At the ML-r2SCAN level, W with Cd in solid solution (900 K) shows a free energy of solute segregation to grain boundaries of -1.41 eV.
At the ML-r2SCAN level, Ti8N7 (Fm-3m) shows a resistivity ρ at 300 K of 48 μΩ·cm.
According to ML-r2SCAN, La2Al2Si3 (C2/m) has a shear elastic modulus of 43.7 GPa.
According to ML-r²SCAN+rVV10 with HSE06 band edges, F-43m CdTe(111)B on R-3m SrNiF6(11-20) has a VBM of CdTe relative to SrNiF6 of 3.28 eV.